Surrogate-model predictions for possibly hypothetical materials.

ML-DFT (r2SCAN) gives Zr6Pt2P(11-21) surface (P-62m) a specific surface energy of 1.76 J m⁻².

ML-DFT (r2SCAN) gives Ca5TiZn2Pt2Au2 (I4/mcm) a Drude plasma frequency of 2.47 eV.

an ML model of a learned potential predicts that glassy Si–Ti–La–O (24.4 at.% Si, 6.4 at.% Ti, 3 at.% La and 66.2 at.% O) has a mass density of 2.74 g/cc.

ML-r2SCAN with HSE06 band edges predicts that interstitial O in LaBO3 (P-1) (remark: further charges may be stable) has a (0/+1) level relative to the valence band maximum of 0.76 eV.

ML-DFT (r2SCAN) gives SrIr2Si2(101) surface (I4/mmm) a specific surface energy of 1.76 J m⁻².

ML-DFT (r2SCAN) gives Cs3YF7(010) surface (Cm) a VBM depth below vacuum of 6.60 eV.

ML-DFT (r2SCAN) predicts that amorphous SiO2/HfO2 with a mixed-oxide dipole layer (50% Bi, 50% La, 10.9×10¹⁴ cations/cm²) (remark: a learned potential made the glass; this method failed a lab check; the HfO2 is largely crystalline) has a ΔVt of -0.713 V.

ML-HSE06 + spin-orbit coupling predicts that the Ga0.8125In0.1875Sb/Mg0.4375Zn0.5625Te heterojunction grown on GaSb(110) (remark: this method failed a lab check) has a conduction band offset ΔE_c (positive if lower in In0.1875Ga0.8125Sb) of 0.80 eV.

ML-r2SCAN+U predicts that SrLaMgSbO6 (Pc) (remark: without LO-TO splitting) has a highest Γ-point phonon frequency of 717 cm^-1.

ML-DD-RSH-CAM gives the O self-interstitial in BaLaGaTiO6 (P-1) (remark: further charges may be stable) a (-1/0) level relative to the valence band maximum of 3.34 eV.

an ML model of a learned potential predicts that glassy Si–Al–O–N (24.5 at.% Si, 13.8 at.% Al, 45.7 at.% O and 16 at.% N) has a mass density of 2.66 g/cc.

ML-HSE06 + spin-orbit coupling gives the AlSb0.1875As0.8125/InP0.6875As0.3125 heterojunction grown on GaP(001) (remark: this method failed a lab check) a conduction band offset ΔE_c (positive if lower in AlAs0.8125Sb0.1875) of -0.10 eV.

ML-r2SCAN+U+rVV10 gives KN2O2Br7(110) surface (C2/c) (from the bulk band edges) a VBM depth below vacuum of 6.81 eV.

ML-DFT (r2SCAN) gives BeB2O4(13-41) surface (R-3) a specific surface energy of 1.40 J m⁻².

ML-hybrid DFT (HSE06) gives LaGa3(BO3)4 (R32) an E_form of -2.51 eV per atom.

ML-HSE06 + spin-orbit coupling gives the In0.375Ga0.625As0.375Sb0.625/In0.4375Al0.0625Ga0.5P heterojunction grown on GaAs0.3125Sb0.6875(110) (remark: this method failed a lab check) a conduction band offset ΔE_c (positive if lower in In0.375Ga0.625As0.375Sb0.625) of -0.14 eV.